Estimates, from a fitted model

For each compound: ML-estimated modulus of compression [GPa]; ML-estimated formation enthalpy [eV/at.]; ML-estimated melting point [K]
AlSiSc3 90 -0.72 1775
ordered Si0.25Sn0.75 55 0.02 662
Br0.0268Ir0.6432Se2 80 -0.38 1315
Li2SeGeS2 37 -1.0 927
Fe8Cu5MoPt 170 0.03 1391
Ge2SC 39 0.01 937
Yb3Sn 35 -0.54 1312
Si0.05Sn0.95P1.97 41 -0.12 892
MgLi2C2O6 70 -2.2 1031
CsTi2TlO6 90 -2.5 1405
AgAsRh 130 -0.27 1258
Al0.45B0.55N 260 -1.4 1887
MnFe3O4 150 -1.6 1656
K0.25Cs0.75 2.3 -0.05 317
Ti2CaO5 130 -3.4 1868
Na(OsAs3)4 130 -0.28 1527
Ta0.4W0.6 260 -0.10 3224
Zn6Te9P10 41 -0.27 1005
NaBrO2 25 -0.76 578
KSe 18 -1.1 876
BaCr2Te3Se 43 -0.9 1386
CsHoO2 (#14) 80 -3.0 1948
Ga2(CoGe)3 140 -0.23 1136
KSb3O8 90 -1.7 1597